A fitted model's guesses (not simulated directly):

tetragonal Ca2N3ZnGa4 (P-4m2, tetragonal); ML-r²SCAN; ε_2^inter(1.25 eV) 10.5
rhombohedral NiLa2 (R-3m, rhombohedral); ML-r²SCAN; ε_2^inter(1.25 eV) 29.6
hexagonal AlPd2Ba (P63/mmc, hexagonal); ML-r²SCAN; ε_2^inter(1.25 eV) 12.1
orthorhombic Co6Si5Sn2Ge13 (P21212, orthorhombic); ML-r²SCAN; ε_2^inter(1.25 eV) 20.4